Predictions of a model fitted to DFT (not simulated directly):

| Formula | Theory | Remark | Predicted E_Tauc [eV] |
|---|---|---|---|
| amorphous Hf63Zr27Ba10 oxide | ML-r2SCAN with HSE06's shift | a learned potential made the glass; this method failed a lab check | 5.3 |
| amorphous P7Te72S21 | ML-r2SCAN with HSE06's shift | a learned potential made the glass; this method failed a lab check | 0.6 |
| non-crystalline As30Se26S44 | ML-r2SCAN with HSE06's shift | a learned potential made the glass; this method failed a lab check | 1.9 |
| non-crystalline Ge41Sb21Te38 | ML-r2SCAN with HSE06's shift | a learned potential made the glass; this method failed a lab check | 0.3 |
| non-crystalline Al0.76Y0.24O0.75N0.5 | ML-r2SCAN with HSE06's shift | a learned potential made the glass; this method failed a lab check | 4.2 |
| non-crystalline Si0.52Al0.48O0.844N0.611 | ML-r2SCAN with HSE06's shift | a learned potential made the glass; this method failed a lab check | 5.2 |
| non-crystalline Si0.53Hf0.26Al0.21O1.756N0.092 | ML-r2SCAN with HSE06's shift | a learned potential made the glass; this method failed a lab check | 5.6 |
| amorphous Al57Y20Zr16Sc7 oxide | ML-r2SCAN with HSE06's shift | a learned potential made the glass; this method failed a lab check | 5.6 |
| amorphous Ca54Nb25Si21 oxynitride with 14% N | ML-r2SCAN with HSE06's shift | a learned potential made the glass; this method failed a lab check | 4.2 |
| non-crystalline 63.4TiO2·27.3SiO2·9.3La2O3 | ML-r2SCAN with HSE06's shift | a learned potential made the glass; this method failed a lab check | 4.3 |
| amorphous Si57Ta38B5 oxynitride with 19% N | ML-r2SCAN with HSE06's shift | a learned potential made the glass; this method failed a lab check | 4.1 |
| non-crystalline 57.4TiO2·31.8HfO2·8.2SrO·2.6Ta2O5 | ML-r2SCAN with HSE06's shift | a learned potential made the glass; this method failed a lab check | 4.2 |
| non-crystalline 82Ta2O5·18B2O3 | ML-r2SCAN with HSE06's shift | a learned potential made the glass; this method failed a lab check | 4.7 |
| non-crystalline 53.8B2O3·17.1Al2O3·29.1SiO2 | ML-r2SCAN with HSE06's shift | a learned potential made the glass; this method failed a lab check | 7.4 |
| amorphous B40La23Si21Zr16 oxide | ML-r2SCAN with HSE06's shift | a learned potential made the glass; this method failed a lab check | 5.9 |
| non-crystalline 30.7Nb2O5·58.8TeO2·10.5SiO2 | ML-r2SCAN with HSE06's shift | a learned potential made the glass; this method failed a lab check | 3.7 |
| non-crystalline In9Sb32Se59 | ML-r2SCAN with HSE06's shift | a learned potential made the glass; this method failed a lab check | 1.3 |
| non-crystalline Ag50Sb50 | ML-r2SCAN with HSE06's shift | a learned potential made the glass; this method failed a lab check | 0.9 |
| non-crystalline Si28Te66S6 | ML-r2SCAN with HSE06's shift | a learned potential made the glass; this method failed a lab check | 1.1 |
| non-crystalline 43HfO2·42TiO2·15ZrO2 | ML-r2SCAN with HSE06's shift | a learned potential made the glass; this method failed a lab check | 4.2 |
| non-crystalline Si0.6B0.33Al0.07O1.096N0.47 | ML-r2SCAN with HSE06's shift | a learned potential made the glass; this method failed a lab check | 5.5 |
| amorphous Si85Zr15 oxide | ML-r2SCAN with HSE06's shift | a learned potential made the glass; this method failed a lab check | 6.1 |
| non-crystalline Al0.89Hf0.11O1.093N0.308 | ML-r2SCAN with HSE06's shift | a learned potential made the glass; this method failed a lab check | 4.8 |
| amorphous Si58B23Mg19 oxynitride with 22% N | ML-r2SCAN with HSE06's shift | a learned potential made the glass; this method failed a lab check | 5.7 |